These calculated values have been blurred a little, so none is exact.

Property: VBO (In₀.₃₁₂₅Al₀.₆₈₇₅As₀.₃₇₅P₀.₆₂₅ relative to AlAs); system: the In₀.₃₁₂₅Al₀.₆₈₇₅As₀.₃₇₅P₀.₆₂₅–AlAs heterointerface (substrate: GaAs(001)); approximate HSE06 with spin–orbit coupling value: about -0.12 eV.
Property: VBO (Ba₀.₅Pb₀.₅Zr₀.₂₅Sn₀.₇₅O₃ relative to LaLuO₃); system: the Ba₀.₅Pb₀.₅Zr₀.₂₅Sn₀.₇₅O₃–LaLuO₃ heterointerface (substrate: Ba₀.₅Pb₀.₅Zr₀.₂₅Sn₀.₇₅O₃(001)); approximate dielectric-dependent hybrid with spin–orbit coupling value: -0.31 eV.
In the case of the GaSb–In₀.₁₈₇₅Ga₀.₈₁₂₅P₀.₁₂₅Sb₀.₈₇₅ heterointerface (substrate: InAs(001)), the VBO (GaSb relative to In₀.₁₈₇₅Ga₀.₈₁₂₅P₀.₁₂₅Sb₀.₈₇₅) from approximate HSE06 with spin–orbit coupling is -0.03 eV.
Here the VBO (In₀.₁₈₇₅Ga₀.₈₁₂₅As relative to In₀.₄₃₇₅Ga₀.₅₆₂₅P) for the InGaAs (In content 18.75%)–InGaP (In content 43.75%) heterointerface (substrate: GaAs(001)) is given by approximate HSE06 with spin–orbit coupling as about 0.4 eV.
In the case of the InGaAs (In content 37.5%)–InAsP (P content 37.5%) heterointerface (substrate: InP(001)), the VBO (In₀.₃₇₅Ga₀.₆₂₅As relative to InAs₀.₆₂₅P₀.₃₇₅) from approximate HSE06 with spin–orbit coupling is 0.1 eV.
Approximate HSE06 with spin–orbit coupling | the In₀.₃₁₂₅Al₀.₆₈₇₅As₀.₈₁₂₅Sb₀.₁₈₇₅–GaAsSb (Sb content 50%) heterointerface (substrate: InP(001)) | VBO (In₀.₃₁₂₅Al₀.₆₈₇₅As₀.₈₁₂₅Sb₀.₁₈₇₅ relative to GaAs₀.₅Sb₀.₅) | -0.34 eV
We report the approximate HSE06 with spin–orbit coupling VBO (In₀.₇₅Al₀.₂₅As relative to AlAs₀.₄₃₇₅Sb₀.₅₆₂₅) for In0.75Al0.25As/AlAs0.4375Sb0.5625 on InP(110) as -0.2 eV.
For the LaGaO₃–La₀.₅Bi₀.₅GaO₃ heterointerface (substrate: La₀.₅Y₀.₅ScO₃(001)), the approximate dielectric-dependent hybrid with spin–orbit coupling VBO (LaGaO₃ relative to La₀.₅Bi₀.₅GaO₃) is -0.64 eV.
Next is KTaO3/K0.5Ag0.5TaO3 on La0.5Y0.5Ga0.75In0.25O3(001), where approximate dielectric-dependent hybrid with spin–orbit coupling puts the VBO (KTaO₃ relative to K₀.₅Ag₀.₅TaO₃) at about -0.4 eV.
For the VBO (Ba₀.₅Sr₀.₅Sn₀.₅Ti₀.₅O₃ relative to Ba₀.₅Sr₀.₅Hf₀.₇₅Ti₀.₂₅O₃) of the Ba₀.₅Sr₀.₅Sn₀.₅Ti₀.₅O₃–Ba₀.₅Sr₀.₅Hf₀.₇₅Ti₀.₂₅O₃ heterointerface (substrate: Ba₀.₅Sr₀.₅Sn₀.₅Ti₀.₅O₃(001)), approximate dielectric-dependent hybrid with spin–orbit coupling yields 0.02 eV.
Note that the approximate HSE06 with spin–orbit coupling VBO (Al₀.₆₂₅Ga₀.₃₇₅As relative to GaAs₀.₈₁₂₅P₀.₁₈₇₅) for the AlGaAs (Al content 62.5%)–GaAsP (P content 18.75%) heterointerface (substrate: GaAs(001)) is -0.46 eV.
Result for the InGaP (In content 37.5%)–AlGaAs (Al content 93.75%) heterointerface (substrate: GaAs(001)), approximate HSE06 with spin–orbit coupling level, VBO (In₀.₃₇₅Ga₀.₆₂₅P relative to Al₀.₉₃₇₅Ga₀.₀₆₂₅As): about 0.20 eV.
Checked the approximate HSE06 with spin–orbit coupling VBO (In₀.₃₇₅Ga₀.₆₂₅As₀.₄₃₇₅P₀.₅₆₂₅ relative to In₀.₇₅Al₀.₂₅P) for the In₀.₃₇₅Ga₀.₆₂₅As₀.₄₃₇₅P₀.₅₆₂₅–InAlP (In content 75%) heterointerface (substrate: GaAs(001)) and got 0.42 eV.
For reference, the approximate HSE06 with spin–orbit coupling VBO (GaP₀.₆₈₇₅Sb₀.₃₁₂₅ relative to In₀.₅Al₀.₃₇₅Ga₀.₁₂₅P) for the GaPSb (Sb content 31.25%)–In₀.₅Al₀.₃₇₅Ga₀.₁₂₅P heterointerface (substrate: GaAs(001)) is about 1.06 eV.
We report the approximate HSE06 with spin–orbit coupling VBO (Ge relative to AlP₀.₆₂₅Sb₀.₃₇₅) for the Ge–AlPSb (Sb content 37.5%) heterointerface (substrate: Ge(110)) as about 0.96 eV.
The approximate HSE06 with spin–orbit coupling functional places the VBO (Al₀.₁₂₅Ga₀.₈₇₅P relative to AlP) for the AlGaP (Al content 12.5%)–AlP heterointerface (substrate: GaP(001)) at about 0.30 eV.
The approximate HSE06 with spin–orbit coupling number for the VBO (InAs₀.₃₁₂₅P₀.₆₈₇₅ relative to InAs) of the InAsP (P content 68.75%)–InAs heterointerface (substrate: InAs(110)) is -0.19 eV.
